Estimates, from a fitted model

# ML-estimated elastic constant C12 [gigapascals]; ML-estimated bulk modulus [GPa]
In₂MoO₆ | 144 164
Sc₀.₇Zr₀.₃ | 47.0 64
WBi₃ | 50.1 57
Fe₀.₈₅Al₀.₁₅ | 103 141
Ba₅Sb₃O₁₂F | 55 80
K₅Ca₃Yb₂F₁₇ | 21.0 46.3
Zn₃In₄S₉ | 45.1 57
Ag0.16Cs0.84Br | 10.1 14.8
Fe₀.₂₂Mn₀.₇₈ | 82 119
GaP0.95S0.05 | 61 86
Nb₈W | 140 184
Be₄F₆O₁₉ | 9.4 11.9
CaMo₂O₅ | 103 122
SrTiO₂.₈S₀.₂ | 109 151
ReTe₂ (rhenium ditelluride) (No. 194) | 39.0 41.5
HfSn₃ | 71 84